{"formula": "Li3MoO3(PO4)", "sg": "C2/m", "xc": "ML-r²SCAN+SOC", "valence spin splitting [meV]": 0.00}
{"formula": "Na2Be6Nb2O9(PO4)2", "sg": "P-3m1", "xc": "ML-HSE", "electronic polarisability [Å³ per formula unit]": 32.0}
{"formula": "Rb2KCa2H7", "sg": "I4/mmm", "xc": "ML-r²SCAN shifted to the HSE06 gap", "direct absorption at 589 nm [per μm]": 0.0}
{"formula": "LaSc2Al3", "sg": "P4/mmm", "xc": "ML-r²SCAN", "sunlight absorbed by an opaque piece [%]": 39.9}